Surrogate-model predictions

We ran ML-r²SCAN+rVV10 on Fm-3m Co(100) on Pnma CaTiO3(010) (remark: this method failed a lab check: work of separation) and found that its W_sep is 1.83 J m-2.
When a tetragonal HfSiS(001)/hexagonal AlN(11-20) stack is calculated with ML-r²SCAN+rVV10 (remark: this method failed a lab check: work of separation), the W_sep is 0.37 J m-2.
We ran ML-r²SCAN+rVV10 on an orthorhombic YSi(111)/monoclinic MoTe2(001) stack and found that its W_sep is 0.88 J m-2.
We ran ML-r²SCAN+rVV10 on a cubic Ir(100)/rhombohedral NaInSe2(11-20) stack (remark: this method failed a lab check: work of separation) and found that its W_sep is 2.22 J m-2.
When Immm K2PtS2(011) on Immm Rb2PtS2(011) is calculated with ML-r²SCAN+rVV10, the W_sep is 0.77 J m-2.
When a β-Co(100)/tetragonal RuIn3(001) stack is calculated with ML-r²SCAN+rVV10 (remark: this method failed a lab check: work of separation), the W_sep is 2.56 J m-2.
When Nb(110) bonded to W-terminated tungsten carbide-type WC(0001) is calculated with ML-r²SCAN+rVV10 (remark: this method has passed no lab check, and failed one on pairs that react), the W_sep is 5.16 J m-2.
We ran ML-r²SCAN+rVV10 on a cubic Fe(100)/hexagonal Sr(10-10) stack and found that its W_sep is 1.76 J m-2.
We ran ML-r²SCAN+rVV10 on Al3Sc(111) bonded to Si-terminated X1 oxyorthosilicate-type La2SiO5(010) (remark: this method failed a lab check: a work of adhesion's change between two substrates) and found that its W_sep is 0.97 J m-2.